Properties predicted by machine learning for materials that may not exist (not calculations).

| Crystal | Space group | Case | Method | Remark | Result |
|---|---|---|---|---|---|
| Ba4La2Tl2Mg3NiTa4O24 | P-1 | - | ML-r²SCAN, with HSE06's ε∞ | - | static dielectric constant 33.2 |
| Eu on InAlAs2(001) | - | - | ML-r2SCAN | - | interface energy -3.04 J/m² |
| Pd3Ir6Ni4Zn2 | #25 | - | ML-r2SCAN | - | plasma frequency 3.73 eV |
| Zr3Cu on amorphous SiO2 | - | - | ML-r2SCAN | a learned potential made the glass; this method failed a lab check | effective work function 3.72 eV |
| YOs4Sb12 | Im-3 | - | ML-r2SCAN | - | plasma frequency 1.92 eV |
| YBaKSi2O7 | #14 | Al atom occupying a Si lattice site | ML-r²SCAN with HSE06 band edges | further charges may be stable | transition level above valence band (+1/0) 0.47 eV |
| Si0.125Ge0.875/Si0.75Ge0.25 on Si0.71875Ge0.28125(001) | - | - | ML-HSE06 with spin–orbit coupling | this method failed a lab check | hole barrier from the first layer into the second 0.65 eV |
| Hg2AgBS4 | #31 | Al atom occupying a B lattice site | an ML model of the study of a defect (r²SCAN, against HSE06's band edges) | further charges may be stable | defect's formation energy in mid-gap, under the growth that favours it 0.09 eV |